Cu$_{3}$Au (111) deposited on CaWO$_{4}$ (001) by ML-r²SCAN+rVV10 with HSE06 band edges -> barrier height Φ$_{Bn}$ 1.33 eV
Sc (0001) deposited on MgO (001) by ML-r²SCAN+rVV10 with HSE06 band edges -> barrier height Φ$_{Bn}$ 1.89 eV
Cu (111) deposited on GaPO$_{4}$ (01$\bar{1}$2) by ML-r²SCAN+rVV10 with HSE06 band edges -> barrier height Φ$_{Bn}$ 2.51 eV
Ta(110) on LaPO4(010) (monazite structure) by ML-r²SCAN+rVV10 with HSE06 band edges -> barrier height Φ$_{Bn}$ 2.89 eV
Re(0001) on NaCl(110) (rock salt structure) by ML-r²SCAN+rVV10 with HSE06 band edges -> barrier height Φ$_{Bn}$ 2.49 eV
Fe(110) on Li2CO3(001) (zabuyelite structure) by ML-r²SCAN+rVV10 with HSE06 band edges -> barrier height Φ$_{Bn}$ 3.53 eV
Cr (110) deposited on Si$_{2}$N$_{2}$O (110) by ML-r²SCAN+rVV10 with HSE06 band edges -> barrier height Φ$_{Bn}$ 3.76 eV
Rh (111) deposited on CeO$_{2}$ (111) by ML-r²SCAN+rVV10 with HSE06 band edges -> barrier height Φ$_{Bn}$ 0.90 eV
NiAl (110) deposited on Li$_{3}$PO$_{4}$ (010) by ML-r²SCAN+rVV10 with HSE06 band edges -> barrier height Φ$_{Bn}$ 4.18 eV
CoAl (110) deposited on YVO$_{4}$ (100) by ML-r²SCAN+rVV10 with HSE06 band edges -> barrier height Φ$_{Bn}$ 0.39 eV
Fe(110) on MgTiO3(10−14) (ilmenite structure) by ML-r²SCAN+rVV10 with HSE06 band edges -> barrier height Φ$_{Bn}$ 1.04 eV
Rh (001) deposited on YVO$_{4}$ (110) by ML-r²SCAN+rVV10 with HSE06 band edges -> barrier height Φ$_{Bn}$ 0.69 eV
Ti (0001) deposited on AlPO$_{4}$ (10$\bar{1}$2) by ML-r²SCAN+rVV10 with HSE06 band edges -> barrier height Φ$_{Bn}$ 2.63 eV
Ag (001) deposited on 4H-structured SiC (11$\bar{2}$0) by ML-r²SCAN+rVV10 with HSE06 band edges -> barrier height Φ$_{Bn}$ 1.52 eV
Rh (111) deposited on corundum-structured Al$_{2}$O$_{3}$ (11$\bar{2}$0) by ML-r²SCAN+rVV10 with HSE06 band edges -> barrier height Φ$_{Bn}$ 3.72 eV
W(110) on ZrO2(110) (polar orthorhombic hafnia structure) by ML-r²SCAN+rVV10 with HSE06 band edges -> barrier height Φ$_{Bn}$ 1.67 eV
Tl (0001) deposited on BeAl$_{2}$O$_{4}$ (100) by ML-r²SCAN+rVV10 with HSE06 band edges -> barrier height Φ$_{Bn}$ 4.76 eV
Au (001) deposited on Na$_{2}$O (110) by ML-r²SCAN+rVV10 with HSE06 band edges -> barrier height Φ$_{Bn}$ 1.60 eV
Ru(0001) on Si-ended La2SiO5(010) (X1 oxyorthosilicate structure) by ML-r²SCAN+rVV10 with HSE06 band edges -> barrier height Φ$_{Bn}$ 2.34 eV
Cr(110) on YF3(111) (β-YF3 structure) by ML-r²SCAN+rVV10 with HSE06 band edges -> barrier height Φ$_{Bn}$ 3.52 eV
Os (0001) deposited on SrO (001) by ML-r²SCAN+rVV10 with HSE06 band edges -> barrier height Φ$_{Bn}$ 2.77 eV
CuPd(110) on La2SiO5(−101) (X1 oxyorthosilicate structure) by ML-r²SCAN+rVV10 with HSE06 band edges -> barrier height Φ$_{Bn}$ 3.20 eV
Pd (111) deposited on LaOCl (001) by ML-r²SCAN+rVV10 with HSE06 band edges -> barrier height Φ$_{Bn}$ 2.24 eV
Pd (111) deposited on NaF (001) by ML-r²SCAN+rVV10 with HSE06 band edges -> barrier height Φ$_{Bn}$ 4.70 eV